Surrogate-model predictions

Task: estimate the ML-r2SCAN+rVV10 result for sodium chloride (110) [Fm-3m] on antimony trisulfide (100) [Pnma].
Answer: work per unit area to separate the interface into two free surfaces 0.28 J m-2

Task: estimate the ML-r2SCAN+rVV10 result for Pm-3n W(111) on Pnma Pt2Ge3(100).
Answer: work per unit area to separate the interface into two free surfaces 4.91 J m-2

Q: What does ML-r2SCAN+rVV10 give for Y₂BiO₂(103) [I4/mmm] on Ti₅Te₄(110) [I4/m]?
A: The work per unit area to separate the interface into two free surfaces is 0.77 J m-2.

Q: What does ML-r2SCAN+rVV10 give for molybdenum(110) [Im-3m] on molybdenum dioxide (101) [P4₂/mnm]?
A: The work per unit area to separate the interface into two free surfaces is 3.34 J m-2.

Q: What does ML-r2SCAN+rVV10 give for cobalt aluminide (111) [Pm-3m] on molybdenum diselenide (0001) [P6₃/mmc] (remark: this method failed a lab check: work of separation)?
A: The work per unit area to separate the interface into two free surfaces is 1.44 J m-2.

Task: estimate the ML-r2SCAN+rVV10 result for P63/mmc Nd(0001) on P6/mmm YCu5(10-10).
Answer: work per unit area to separate the interface into two free surfaces 2.29 J m-2

Q: What does ML-r2SCAN+rVV10 give for Os(0001) on SiC(10−10) (4H structure) (remark: this method failed its lab check)?
A: The reversible work per unit area to separate the interface into two free surfaces is 3.39 J m-2.

Q: What does ML-r2SCAN+rVV10 give for zinc silicon nitride (010) [Pna2₁] on GeAsSe(001) [Pnna]?
A: The work per unit area to separate the interface into two free surfaces is 0.6 J m-2.

Q: What does ML-r2SCAN+rVV10 give for nickel carbide (11-23) [R-3c] on zirconia(001) [P4₂/nmc] (remark: this method failed a lab check: work of separation)?
A: The work per unit area to separate the interface into two free surfaces is 1.61 J m-2.

Task: estimate the ML-r2SCAN+rVV10 result for Zn(0001) on Si3N4(10−10) (α-silicon nitride structure) (remark: this method failed its lab check).
Answer: reversible work per unit area to separate the interface into two free surfaces 1.68 J m-2

Q: What does ML-r2SCAN+rVV10 give for magnesium(10-10) [P6₃/mmc] on ThGe(100) [Fm-3m]?
A: The work per unit area to separate the interface into two free surfaces is 1.44 J m-2.

Task: estimate the ML-r2SCAN+rVV10 result for cobalt monosilicide (111) [P2₁3] on Ca₂Pt₃O₈(0001) [R-3m] (remark: this method failed a lab check: work of separation).
Answer: work per unit area to separate the interface into two free surfaces 1.94 J m-2

Q: What does ML-r2SCAN+rVV10 give for arsenic(0001) [R-3m] on boron phosphide (100) [F-43m] (remark: this method failed a lab check: work of separation)?
A: The work per unit area to separate the interface into two free surfaces is 1.7 J m-2.

Q: What does ML-r2SCAN+rVV10 give for platinum(001) in contact with sodium oxide (111) (remark: this method failed a lab check: a work of adhesion's change between two substrates)?
A: The reversible work per unit area to separate the interface into two free surfaces is 0.84 J m-2.

Task: estimate the ML-r2SCAN+rVV10 result for Pnnm CuSe2(010) on P-3m1 SnS2(0001) (remark: this method failed a lab check: work of separation).
Answer: work per unit area to separate the interface into two free surfaces 0.25 J m-2

Q: What does ML-r2SCAN+rVV10 give for praseodymium hexaboride (111) [Pm-3m] on molybdenum diselenide (0001) [P6₃/mmc] (remark: this method failed a lab check: work of separation)?
A: The work per unit area to separate the interface into two free surfaces is 0.44 J m-2.